Estimates, from a fitted model

# ML-estimated energy of formation [eV/atom]; ML-estimated Debye θ [K]; ML-estimated volume per atom [Å³ per atom]; ML-estimated bulk modulus K [gigapascals]
Cu3CdSe5Ge = -0.36 230 22.4 66
Tl4Br3Cl = -0.94 120 31.6 21.6
Al8Ir2Se (aluminum iridium selenide) = -0.65 370 16.60 119
NiMoN2 (nickel molybdenum nitride) = -0.29 520 9.46 247
TbTa = 0.06 190 24.1 85
AlGa3 = -0.05 290 18.62 62
TlBr3 (thallium bromide) = -0.58 100 33.8 12.7
Yb-Zn compound YbZn4 (Cmcm) = -0.31 260 18.56 65